Surrogate-model predictions

{"formula": "Cr3C (001) [Pnma] on top of Hf2S (10-12) [P6_3/mmc]", "xc": "ML-r2SCAN+rVV10", "separation work [J/m²]": 4.04}
{"formula": "W2C (101) (ζ-Fe2N type) with a Nb (110) overlayer", "xc": "ML-r2SCAN+rVV10", "remark": "this method has passed no lab check, and failed one on pairs that react", "ideal work of separation (W_sep) [J/m²]": 4.74}
{"formula": "MgSb2O6 (001) [P4_2/mnm] on top of MgBr2 (0001) [P-3m1]", "xc": "ML-r2SCAN+rVV10", "separation work [J/m²]": 0.27}
{"formula": "Na2S5 (001) [Pnma] on top of ZrS3 (001) [P2_1/m]", "xc": "ML-r2SCAN+rVV10", "separation work [J/m²]": 0.27}
{"formula": "TaC (100) [Fm-3m] on top of Bi2O2Se (101) [I4/mmm]", "xc": "ML-r2SCAN+rVV10", "remark": "this method failed a lab check: work of separation", "separation work [J/m²]": 1.02}
{"formula": "P21/c Pd7Se2(10-1) on P4/nmm ZrSiSe(001)", "xc": "ML-r2SCAN+rVV10", "separation work [J/m²]": 1.11}
{"formula": "Im-3m W(100) on Fm-3m LaH2(110)", "xc": "ML-r2SCAN+rVV10", "separation work [J/m²]": 2.32}
{"formula": "NbC (100) [Fm-3m] on top of Nb4N5 (001) [I4/m]", "xc": "ML-r2SCAN+rVV10", "separation work [J/m²]": 3.33}
{"formula": "W2C (010) [Pbcn] on top of CoGe (100) [C2/m]", "xc": "ML-r2SCAN+rVV10", "separation work [J/m²]": 4.16}
{"formula": "Ta3S2 (010) [Aem2] on top of LaCuOS (001) [P4/nmm]", "xc": "ML-r2SCAN+rVV10", "remark": "this method failed a lab check: work of separation", "separation work [J/m²]": 0.76}
{"formula": "Co2MnAl (100) [Fm-3m] on top of SiSe2 (110) [Ibam]", "xc": "ML-r2SCAN+rVV10", "remark": "this method failed a lab check: work of separation", "separation work [J/m²]": 1.17}
{"formula": "YOF (0001) (rhombohedral oxyfluoride type) with a Cu3Au (111) overlayer", "xc": "ML-r2SCAN+rVV10", "remark": "this method failed a lab check: a work of adhesion's change between two substrates", "ideal work of separation (W_sep) [J/m²]": 0.42}
{"formula": "B-terminated Mo2B (001) (CuAl2 type) with a Be (0001) overlayer", "xc": "ML-r2SCAN+rVV10", "remark": "this method has passed no lab check, and failed one on pairs that react", "ideal work of separation (W_sep) [J/m²]": 3.74}
{"formula": "Cu(001) on W2C(101) (ζ-Fe2N structure)", "xc": "ML-r2SCAN+rVV10", "remark": "this method has passed no lab check, and failed one on pairs that react", "ideal work of separation (W_sep) [J/m²]": 3.43}
{"formula": "Pm-3m LaSn3(111) on Pm-3n V3Si(111)", "xc": "ML-r2SCAN+rVV10", "separation work [J/m²]": 2.93}
{"formula": "K2S (110) [Fm-3m] on top of ScPdSb (110) [F-43m]", "xc": "ML-r2SCAN+rVV10", "separation work [J/m²]": 0.84}
{"formula": "Ni3P (110) [I-4] on top of SnSe (010) [Cmcm]", "xc": "ML-r2SCAN+rVV10", "remark": "this method failed a lab check: work of separation", "separation work [J/m²]": 1.27}
{"formula": "SrSn2As2 (0001) [R-3m] on top of GeS (001) [Pnma]", "xc": "ML-r2SCAN+rVV10", "remark": "this method failed a lab check: work of separation", "separation work [J/m²]": 0.37}
{"formula": "Au2O3 (010) [Fdd2] on top of Ga2Se3 (010) [Cc]", "xc": "ML-r2SCAN+rVV10", "separation work [J/m²]": 2.13}
{"formula": "NbGa3 (001) [I4/mmm] on top of K2PtS2 (011) [Immm]", "xc": "ML-r2SCAN+rVV10", "remark": "this method failed a lab check: work of separation", "separation work [J/m²]": 0.64}
{"formula": "YCo5 (10-10) [P6/mmm] on top of Ag (100) [Fm-3m]", "xc": "ML-r2SCAN+rVV10", "separation work [J/m²]": 2.69}
{"formula": "BaO2 (001) [I4/mmm] on top of HgI2 (001) [P4_2/nmc]", "xc": "ML-r2SCAN+rVV10", "separation work [J/m²]": 0.3}
{"formula": "TaC (110) (rock salt type) with a Pt3Sn (111) overlayer", "xc": "ML-r2SCAN+rVV10", "remark": "this method has passed no lab check, and failed one on pairs that react", "ideal work of separation (W_sep) [J/m²]": 4.1}
{"formula": "GdVO4 (100) [I4_1/amd] on top of Tm2O2S (0001) [P-3m1]", "xc": "ML-r2SCAN+rVV10", "separation work [J/m²]": 1.17}